Values estimated by a neural network for known or invented materials

When KCl(100) grown on K$_{2}$O(110) is calculated with ML-r2SCAN+rVV10 (remark: this method failed a lab check), the ideal work of separation (W$_{sep}$) is 0.4 J m⁻².
We ran ML-r2SCAN with HSE06 band edges on the $\mathrm{Dy_{Ca}}$ defect in monoclinic Ca$_{3}$ZrSi$_{2}$O$_{9}$ in P2$_{1}$/c (remark: further charges may be stable; 4f levels left out) and found that its charge-state transition level (+1/0) referenced to the VBM is 5.3 eV.
We ran ML-r2SCAN+rVV10 on non-crystalline Lu$_{0.33}$Ti$_{0.27}$Si$_{0.2}$Ba$_{0.2}$O$_{1.64}$ (remark: a learned potential made the glass) and found that its tensile modulus is 80 GPa.
When orthorhombic Lu$_{2}$Zn$_{5}$Se$_{2}$S$_{6}$ in Pnma is calculated with ML-HSE06 with spin-orbit coupling where it matters, averaged at 300 K, over all directions, the HSE06 mean hole effective mass m$_{h}$* is 0.9 m0.
We ran ML-r2SCAN on an AgPt electrode on a-HfSiO$_{4}$ (remark: a learned potential made the glass; this method failed a lab check) and found that its effective work function of the metal on the dielectric is 4.5 eV.
We ran ML-r2SCAN+rVV10 on hexagonal SiSb$_{2}$Te in P6$_{3}$mc and found that its bulk modulus B$_{0}$ is 29 GPa.
When cubic Ag$_{2}$Cu$_{2}$F$_{7}$ in Fd$\bar{3}$m is calculated with ML-r2SCAN, the bulk modulus B$_{0}$ is 99 GPa.
When tetragonal LaNi$_{4}$SnGe$_{8}$ in P4$_{2}$/nmc is calculated with ML-r2SCAN, the elastic shear modulus is 44 GPa.
When an IrRh electrode on a-HfSiO$_{4}$ is calculated with ML-r2SCAN (remark: a learned potential made the glass), the W$_{sep}$ (unrelaxed) is 0.9 J m⁻².
We ran ML-r2SCAN and HSE06 on monoclinic Gd$_{2}$BO$_{6}$ in C2/c and found that its electronic dielectric constant is 3.7.
We ran ML-r2SCAN on AcHO in R-3m and found that its elastic shear modulus is 45 GPa.
We ran ML-RPBE on a (001)-oriented monoclinic C$_{14}$H$_{14}$INO surface in P2$_{1}$ and found that its DFT (RPBE) adsorption energy for N* is 2.2 eV.
When hexagonal Ca$_{7}$Zr$_{3}$ in P6$_{3}$mc is calculated with ML-r2SCAN, the predicted bandgap energy is 0.0 eV.
We ran ML-r2SCAN+rVV10 on N-terminated TaN(10$\bar{1}$2) (tungsten carbide structure) covered by Ta(110) (remark: this method failed a lab check) and found that its separation work is 4.3 J m⁻².
We ran ML-r2SCAN+rVV10 on monoclinic Li$_{2}$Lu$_{2}$GeSe$_{6}$ in Cc and found that its elastic shear modulus is 21 GPa.
When Ba2CuGe2H2Cl5 in P-1 is calculated with ML-r2SCAN+rVV10, the predicted bandgap energy is 1.8 eV.
We ran ML-r2SCAN+rVV10 on Sr4OCl6 in P63mc (at 300 K) and found that its k$_{L}$ (no isotope scattering) is 1.1 W/mK.
When LiSbF6 in R-3 is calculated with ML-r2SCAN (remark: without LO-TO splitting), the top zone-centre optical mode is 651 1/cm.
We ran ML-r2SCAN+rVV10 on Ta-terminated TaN(0001) (ε-TaN structure) covered by Be(0001) (remark: this method failed a lab check) and found that its separation work is 5.2 J m⁻².
We ran ML-r2SCAN+rVV10 on trigonal Zn$_{3}$P$_{2}$S$_{8}$ in P$\bar{3}$m1 and found that its low-frequency dielectric constant is 9.
When a (151)-oriented orthorhombic BaTiNb$_{4}$O$_{13}$ surface in Cmcm is calculated with ML-r2SCAN, the valence band maximum below the vacuum level is 6.8 eV.
We ran ML-r2SCAN, quasi-harmonic to first order on hexagonal ZrTe in P6$_{3}$/mmc and found that its mean linear thermal expansion coefficient at room temperature from r2SCAN is 10 10⁻⁶/K.
When a stack of two Mg$_{2}$Tl$_{2}$Te$_{5}$ monolayers is calculated with ML-r2SCAN+rVV10 (remark: this method failed a lab check), the work of adhesion (W$_{ad}$) is 0.29 J m⁻².
We ran ML-r2SCAN+rVV10 with HSE06 band edges on Se on As's site in Be3As4Se in P-4m2 (in the growth that favours it most) (remark: further charges may be stable) and found that its formation energy with the Fermi level at midgap is 1.0 eV.
We ran ML-r2SCAN on tetragonal LaRhPdGa$_{2}$ in P$\bar{4}$m2 and found that its E$_{f}$ is -0.9 eV atom⁻¹.
We ran ML-r2SCAN on monoclinic KNaTe$_{3}$PdF$_{18}$ in P2$_{1}$/m and found that its low-frequency dielectric constant is 7.
We ran an ML model of the study of a defect (r2SCAN+rVV10, against HSE06's band edges) on the $\mathrm{H_{i}}$ defect in tetragonal ordered Mg$_{0.25}$Hg$_{0.5}$Cd$_{0.25}$Se in I$\bar{4}$2m (remark: further charges may be stable) and found that its formation energy of the defect with the Fermi level at mid-gap, under growth conditions that favour it is 0.9 eV.
When AlInAs$_{2}$(100) [zincblende (110)] on RbHoSe$_{2}$(10$\bar{1}$4) is calculated with ML-r2SCAN+rVV10 with HSE06 band edges (remark: 4f levels left out), the valence-band edge of the film above that of the substrate is 0.7 eV.
When non-crystalline As$_{0.79}$Si$_{0.21}$ is calculated with ML-r2SCAN+D3 (remark: a learned potential made the glass), the predicted band gap (tail states excluded) is 1.5 eV.
We ran ML-HSE06 on a (001)-oriented tetragonal HgGaO$_{2}$ surface in I4$_{1}$/a (from the bulk band edges) and found that its valence band maximum below the vacuum level is 6.5 eV.
When orthorhombic BaCu$_{2}$Ir$_{2}$B in Imm2 is calculated with ML-r2SCAN, the elastic shear modulus is 57 GPa.
When V on Al's site in AlGa3N4 in Cm is calculated with ML-HSE06 (remark: further charges may be stable), the charge-state transition level (+1/0) referenced to the VBM is 2.1 eV.